Estimated by a model fitted to DFT

At the surrogate r2SCAN+rVV10 level, Cr(110)/Ga₂O₃(11−20) (corundum type) (remark: this method failed a lab check: a work of adhesion's change between two substrates) shows a W_sep of 2.76 J/m2.
According to surrogate r2SCAN+rVV10, LiB₃O₅(100)/Bi₂Sn₂O₇(110) has a W_sep of 0.83 J/m2.
According to surrogate r2SCAN+rVV10, ZrMo₂(100)/KF(100) (remark: this method failed a lab check: work of separation) has a W_sep of 0.91 J/m2.
According to surrogate r2SCAN+rVV10, ZnSe₂(110)/RbIO₃(11-20) has a W_sep of 0.72 J/m2.
According to surrogate r2SCAN+rVV10, V₂O₅(001)/Sb₂TeSe₂(0001) has a W_sep of 0.32 J/m2.
At the surrogate r2SCAN+rVV10 level, Sc₂C(0001)/ZrC(100) shows a W_sep of 2.59 J/m2.
At the surrogate r2SCAN+rVV10 level, Re(0001) on TiAl-ended Ti3AlN(111) (antiperovskite structure) (remark: this method has passed no lab check, and failed one on pairs that react) shows a W_sep of 5.21 J/m2.
At the surrogate r2SCAN+rVV10 level, NiAl(110)/K2NiF4-type Sr₂TiO₄(001) (remark: this method failed a lab check: a work of adhesion's change between two substrates) shows a W_sep of 1.05 J/m2.
At the surrogate r2SCAN+rVV10 level, Fm-3m Co2MnSi(110) on P21212 Pd7Se4(100) shows a W_sep of 2.79 J/m2.
At the surrogate r2SCAN+rVV10 level, P63/mmc BN(0001) on Fm-3m NaBr(100) shows a W_sep of 0.26 J/m2.
According to surrogate r2SCAN+rVV10, Pm-3m SrHg(111) on P4/mcc NbTe4(100) has a W_sep of 1.81 J/m2.
According to surrogate r2SCAN+rVV10, Be(0001)/ZnPtF₆(01-12) (remark: this method failed a lab check: work of separation) has a W_sep of 1.53 J/m2.